Properties predicted by machine learning (not first-principles results).

Calculations on V$_2$Cu$_5$MgO$_{12}$(1 0 0) (Pn-3, no. 201) with ML-DFT (r2SCAN) yield a workfunction of 6.49 eV.
Calculations on vacancy-mediated Nb self-diffusion in CaNb$_2$O$_6$ (calcium metaniobate) (Pc, no. 7) (ion charge: 2, path: the easiest) with ML-r2SCAN+U on a learned potential's paths yield a diffusion energy barrier of 2.45 eV.
With ML-r2SCAN with HSE06's shift, we obtain for amorphous Ta64Al36 oxynitride with 14% N (remark: a learned potential made the glass; this method failed a lab check) an estimated Tauc gap of 4.05 eV.
With ML-DFT (r2SCAN), we obtain for AlNaAs$_2$O$_7$ (C2, no. 5) an estimated band gap of 4.23 eV.
Calculations on Ba0.5Pb0.5Hf0.75Ti0.25O3/LaSc0.75In0.25O3 on PbSnO3(001) with an ML model of a dielectric-dependent hybrid with spin–orbit coupling (remark: this method failed a lab check) yield a ΔE$_c$ (LaSc$_{0.75}$In$_{0.25}$O$_3$ relative to Ba$_{0.5}$Pb$_{0.5}$Hf$_{0.75}$Ti$_{0.25}$O$_3$) of 2.14 eV.
With ML-DFT (r2SCAN), we obtain for Co$_4$Y$_8$Ba$_5$O$_{21}$ (I4/m, no. 87) a modulus of rigidity of 64 GPa.
Calculations on RuHfNa$_4$O$_6$ (C2/m, no. 12) with ML-DFT (r2SCAN) yield a bulk modulus B$_0$ of 97 GPa.
Calculations on a hexagonal Co(0001)/La$_2$O$_2$Te(101) stack with ML-r2SCAN+rVV10 (remark: this method failed a lab check) yield a W$_{sep}$ of 1.04 J/m^2.
Calculations on a VNi$_3$(001)/PtIn$_2$(111) stack with ML-r2SCAN+rVV10 (remark: this method failed a lab check) yield a W$_{sep}$ of 2.81 J/m^2.
With ML-r2SCAN+rVV10, we obtain for Cr$_2$AsSe(11-20) (P-6m2, no. 187) a γ$_{surf}$ of 1.23 J/m^2.
With ML-DFT (r2SCAN), we obtain for Cu$_5$Rh$_5$La$_2$ (Cmmm, no. 65) a formation energy of -0.35 eV per atom.
Calculations on amorphous aluminum silicon oxynitride (Al$_{0.95}$Si$_{0.05}$O$_{0.911}$N$_{0.409}$) with ML-r2SCAN+rVV10 (remark: a learned potential made the glass) yield a Young's modulus of 186 GPa.
Calculations on DyICl$_2$ (C2/m, no. 12) with ML-r2SCAN+rVV10 yield an average electron effective mass of 1.29 m_e.
Calculations on a-HfO$_2$ with a crystalline Nb$_3$TaC$_4$ metal gate with ML-DFT (r2SCAN) (remark: a learned potential made the glass; this method failed a lab check) yield a WF_eff of 4.05 eV.
With ML-r2SCAN+rVV10, we obtain for ZnCu$_3$Li$_8$Ge$_4$ (P-43m, no. 215) an estimated band gap of 0.00 eV.
With ML-r2SCAN+rVV10, we obtain for amorphous Ta38Pt36Al26 oxide (remark: a learned potential made the glass) a Young's modulus of 90 GPa.